Surrogate-model predictions

We ran surrogate r2SCAN+rVV10 on Fm-3m ZrN(100) on I-42d CuPN2(101) (remark: this method failed a lab check: work of separation) and found that its work per unit area to separate the interface into two free surfaces is 2.67 J/m2.
We ran surrogate r2SCAN+rVV10 on P4/mbm Mo3B2(201) on a Pm-3m PaIr3(100) substrate and found that its work per unit area to separate the interface into two free surfaces is 4.87 J/m2.
When Fm-3m HoS(100) on I4/mmm Gd2BiO2(001) is calculated with surrogate r2SCAN+rVV10, the work per unit area to separate the interface into two free surfaces is 2.06 J/m2.
When Fm-3m LiCl(100) on a P63mc CdBr2(0001) [4H polytype] substrate is calculated with surrogate r2SCAN+rVV10, the work per unit area to separate the interface into two free surfaces is 0.2 J/m2.